Rough figures, taken from calculations and perturbed at random.

For diffusion of molybdenum-site palladium via molybdenum vacancies in bcc molybdenum (Im-3m, No. 229), the formation energy ΔE_f per vacancy expected from approximate r²SCAN is 2.73 eV.
Checked the approximate r²SCAN formation energy ΔE_f per vacancy for diffusion of titanium-site niobium via titanium vacancies in hcp titanium (P63/mmc, No. 194) and got about 2.00 eV.
At the approximate r²SCAN level, the formation energy ΔE_f per vacancy for diffusion of tantalum-site copper via tantalum vacancies in bcc tantalum (Im-3m, No. 229) is 3.44 eV.
Based on approximate r²SCAN, the formation energy ΔE_f per vacancy for diffusion of iridium-site indium via iridium vacancies in fcc iridium (Fm-3m, No. 225) is estimated at about 1.5 eV.
Evaluating the formation energy ΔE_f per vacancy for diffusion of ruthenium-site niobium via ruthenium vacancies in hcp ruthenium (P63/mmc, No. 194) with approximate r²SCAN gives about 3.2 eV.
For the formation energy ΔE_f per vacancy for Ni migration by the vacancy mechanism in Ta (Im-3m, bcc, on Ta's site, paired with a vacancy of Ta), the approximate r²SCAN value is about 3.0 eV.
For diffusion of gold-site cobalt via gold vacancies in fcc gold (Fm-3m, No. 225), approximate r²SCAN gives the formation energy ΔE_f per vacancy as about 0.4 eV.
The approximate r²SCAN data give the formation energy ΔE_f per vacancy for diffusion of molybdenum-site palladium via molybdenum vacancies in bcc molybdenum (Im-3m, No. 229) as 3.14 eV.
The approximate r²SCAN prediction for the formation energy ΔE_f per vacancy of Mo migration by the vacancy mechanism in Pt (Fm-3m, fcc, on Pt's site, paired with a vacancy of Pt) is about 0.41 eV.
For diffusion of aluminum-site silver via aluminum vacancies in fcc aluminum (Fm-3m, No. 225), we find the approximate r²SCAN formation energy ΔE_f per vacancy to be about 0.93 eV.
Using approximate r²SCAN, we find that the formation energy ΔE_f per vacancy for Cr migration by the vacancy mechanism in Rh (Fm-3m, fcc, on Rh's site, paired with a vacancy of Rh) is about 1.62 eV.
For diffusion of tantalum-site chromium via tantalum vacancies in bcc tantalum (Im-3m, No. 229), the approximate r²SCAN formation energy ΔE_f per vacancy is 2.73 eV.
For diffusion of copper-site zinc via copper vacancies in fcc copper (Fm-3m, No. 225), the approximate r²SCAN formation energy ΔE_f per vacancy is about 1.03 eV.
Using approximate r²SCAN, we find that the formation energy ΔE_f per vacancy for diffusion of molybdenum-site platinum via molybdenum vacancies in bcc molybdenum (Im-3m, No. 229) is 3.40 eV.
